ML-r2SCAN+rVV10 gives C6H16Cu2F4Br2O6P2 (#14) a distance to the next valence band of its spin of 0.000 eV.
ML-r2SCAN+U gives lithium palladium iron fluoride (LiPdFeF6) (#150) a distance to the next valence band of its spin of 0.000 eV.
ML-r2SCAN+U predicts that vanadium molybdenum oxide (V2MoO6) (#38) has a distance to the next valence band of its spin of 0.208 eV.
ML-r2SCAN+U gives sodium copper gallium oxide (Na2CuGaO4) (#10) a distance to the next valence band of its spin of 0.085 eV.
ML-r2SCAN+rVV10 predicts that RuI2Cl2 (#65) has a distance to the next valence band of its spin of 0.087 eV.
ML-r2SCAN+U+rVV10 gives MnSn2F6 (P-3m1) a distance to the next valence band of its spin of 0.073 eV.
ML-r2SCAN+U gives Ce2O5 (P-1) a distance to the next valence band of its spin of 0.063 eV.
ML-r2SCAN meta-GGA predicts that rubidium calcium plutonium oxide (Rb2Ca2PuO6) (#12) has a distance to the next valence band of its spin of 1.042 eV.
ML-r2SCAN+U gives K2CrCl3F (Immm) a distance to the next valence band of its spin of 1.343 eV.
ML-r2SCAN+U predicts that AcMo3(MnO3)4 (#155) has a distance to the next valence band of its spin of 0.017 eV.
ML-r2SCAN+U gives MgBaMn3O8 (C2/m) a distance to the next valence band of its spin of 0.125 eV.
ML-r2SCAN+U gives calcium manganese lead oxide (CaMnPb2O6) (#15) a distance to the next valence band of its spin of 0.017 eV.
ML-r2SCAN+U gives BaCrGaO4 (P63/mmc) a distance to the next valence band of its spin of 0.005 eV.
ML-r2SCAN meta-GGA predicts that PuNi3Hg2O10F2 (#38) has a distance to the next valence band of its spin of 0.120 eV.
ML-r2SCAN+rVV10 predicts that rubidium uranium plutonium selenide (Rb3U2PuSe6) (#2) has a distance to the next valence band of its spin of 0.060 eV.
ML-r2SCAN+rVV10 gives thallium scandium uranium selenide (Tl2Sc2USe6) (#12) a distance to the next valence band of its spin of 0.046 eV.
ML-r2SCAN+U gives SrCoO2Br (#63) a distance to the next valence band of its spin of 0.015 eV.
ML-r2SCAN+U predicts that RbNp(PO4)2 (#12) has a distance to the next valence band of its spin of 0.208 eV.
ML-r2SCAN+U predicts that Cu3Ni(OH)6Cl2 (#2) has a distance to the next valence band of its spin of 0.050 eV.
ML-r2SCAN+U+rVV10 predicts that cesium molybdenum iodide (Cs2MoI6) (#225) has a distance to the next valence band of its spin of 0.000 eV.
ML-r2SCAN+rVV10 gives Ge22H22MnP8O6S2 (P-1) a distance to the next valence band of its spin of 0.164 eV.
ML-r2SCAN+U gives LaCr3(AsO4)4 (#6) a distance to the next valence band of its spin of 0.117 eV.
ML-r2SCAN+rVV10 predicts that Eu2P2Se3S3 (#13) has a distance to the next valence band of its spin of 0.000 eV.
ML-r2SCAN meta-GGA predicts that Na2SbNp2S6 (#12) has a distance to the next valence band of its spin of 0.113 eV.